| compound | symmetry | system | functional | remark | result |
|---|---|---|---|---|---|
| Sr2GeS4 | P2_1, No. 4 | Sr self-interstitial, defect formation energy minimized over growth conditions | ML-r2SCAN+rVV10 with HSE06 band edges | further charges may be stable | defect formation energy with EF halfway between the VBM and CBM 2.75 eV |
| Mg2BiI | I-42d, No. 122 | H in an interstitial position | an ML model of the study of a defect (r2SCAN+rVV10, against HSE06's band edges) | further charges may be stable | defect formation energy E_f (EF at midgap, most favorable chemical potentials) 1.30 eV |
| CdAl4P4Se | R3m, No. 160 | Co at the Al position, defect formation energy minimized over growth conditions | ML-r2SCAN+rVV10 with HSE06 band edges | further charges may be stable | defect formation energy with EF halfway between the VBM and CBM 1.67 eV |
| SrBi2Ta2O9 | Cmc2_1, No. 36 | Sn at the Ta position, defect formation energy minimized over growth conditions | ML-r2SCAN with HSE06 band edges | further charges may be stable | defect formation energy with EF halfway between the VBM and CBM 0.30 eV |
| CdHg2S3 | Imm2, No. 44 | Hg self-interstitial, defect formation energy minimized over growth conditions | ML-r2SCAN+rVV10 with HSE06 band edges | further charges may be stable | defect formation energy with EF halfway between the VBM and CBM 0.64 eV |
| CdIn4As4Se | R3m | interstitial Fe | an ML model of the study of a defect (r2SCAN+rVV10, against HSE06's band edges) | further charges may be stable | defect formation energy E_f (EF at midgap, most favorable chemical potentials) 1.58 eV |
| Na4MnHgF12 | Amm2, No. 38 | F self-interstitial, defect formation energy minimized over growth conditions | ML-r2SCAN with HSE06 band edges | further charges may be stable | defect formation energy with EF halfway between the VBM and CBM 1.46 eV |
| Sr3CrO6 | R-3, No. 148 | P at the Cr position | an ML model of the study of a defect (r2SCAN, against HSE06's band edges, with one trapped carrier's self-interaction removed) | further charges may be stable | defect formation energy E_f (EF at midgap, most favorable chemical potentials) 1.32 eV |